These calculated values have been blurred a little, so none is exact

## diamond cubic Si, complex formed by an interstitial nickel atom and substitutional gallium
approximate hybrid DFT (HSE06) results
binding energy of the complex for neutral defects (> 0 is attractive): 0.76 eV

## wurtzite GaN (P63mc), F on N's site next to Mn on Ga's site
approximate hybrid DFT (HSE06) results
binding energy of the complex for Fermi energy at mid-gap (> 0 is attractive): 1.4 eV

## Cu2O (Pn-3m), zinc diffusing interstitially, cuprite, 2+ charge state
approximate DFT (r2SCAN) results
remark: In r2SCAN a form with the displaced host atom further from the guest, or the host further rearranged, lies up to 0.1 eV below the lowest compact form; The lowest form's or the saddle's largest moves, in the smaller cell and then in HSE06, add up to over 0.8 Å, so HSE06's value is less sure
migration barrier for 3D diffusion: 0.48 eV

## SiC (F-43m), oxygen diffusing interstitially, 3C, neutral charge state
approximate hybrid DFT (HSE06) results
remark: r2SCAN's barrier changed by +0.33 eV from the smaller supercell to the larger, so it may not be converged in the cell's size
migration barrier for 3D diffusion: 3.34 eV

## SiGe (F-43m), ruthenium diffusing interstitially, ordered zinc-blende, neutral charge state, unpaired electrons: 2
approximate hybrid DFT (HSE06) results
remark: The search reached its limit of time before it had tried every likely hop, so a lower path is likelier than usual
migration barrier for 3D diffusion: 1.48 eV

## bixbyite In2O3 (Ia-3), F on O's site next to Mo on In's site
approximate hybrid DFT (HSE06) results
(4+/3+) thermodynamic transition level above the valence band edge: 1.1 eV

## alpha-quartz SiO2, complex formed by an interstitial lithium atom and a silicon vacancy defect
approximate hybrid DFT (HSE06) results
remark: the host may rearrange around v_Si–Li_i(-1); the host may rearrange around v_Si(-2)
binding energy of the complex for (v_Si-Li_i)^- formed from v_Si^2- + Li_i^+ (> 0 is attractive): 4.07 eV

## wurtzite ZnO, complex formed by silicon at the zinc position and gallium at the zinc position
approximate hybrid DFT (HSE06) results
binding energy of the complex for neutral defects (> 0 is attractive): -1.02 eV

## β-Ga2O3, complex formed by calcium at the gallium position and aluminum at the gallium position
approximate hybrid DFT (HSE06) results
binding energy of the complex for (Al_Ga-Ca_Ga)^+ formed from Al_Ga^0 + Ca_Ga^+ (> 0 is attractive): 0.21 eV

## α-Al2O3, complex formed by zinc at the aluminum position and carbon at the aluminum position
approximate hybrid DFT (HSE06) results
binding energy of the complex for (C_Al-Zn_Al)^- formed from C_Al^0 + Zn_Al^- (> 0 is attractive): 0.17 eV

## YF3 (Pnma), hydrogen diffusing interstitially, orthorhombic, 1- charge state
approximate DFT (r2SCAN) results
migration barrier for 3D diffusion: 0.69 eV

## HfZrO4 (Pc), complex formed by tungsten at the hafnium position and silicon at the hafnium position, atomically ordered alloy
approximate hybrid DFT (HSE06) results
(3+/2+) thermodynamic transition level above the valence band edge: 0.69 eV

## Si2N2O (Cmc2_1), silicon–nitrogen divacancy
approximate hybrid DFT (HSE06) results
remark: v_N–v_Si(-2) can rearrange into a lower defect; v_N–v_Si can rearrange into a lower defect; v_N(0) can rearrange into a lower defect; v_N can rearrange into a lower defect; the host may rearrange around v_Si(-2); v_Si can rearrange into a lower defect
binding energy of the complex for (v_N-v_Si)^2- formed from v_N^0 + v_Si^2- (> 0 is attractive): 4.99 eV

## alpha-SnO (P4/nmm), F on O's site next to a vacancy of Sn
approximate hybrid DFT (HSE06) results
binding energy of the complex for neutral defects (> 0 is attractive): 1.45 eV

## InGaZnO4 (P2/m), oxygen–gallium divacancy, atomically ordered alloy
approximate hybrid DFT (HSE06) results
remark: the host may rearrange around v_Ga–v_O(+2); a lower state of v_Ga–v_O(+2) may be missing
(2+/0) thermodynamic transition level below the conduction band edge: 2.17 eV

## CaF2 (Fm-3m), hydrogen diffusing interstitially, fluorite-type, 1+ charge state
approximate hybrid DFT (HSE06) results
migration barrier for 3D diffusion: 0.67 eV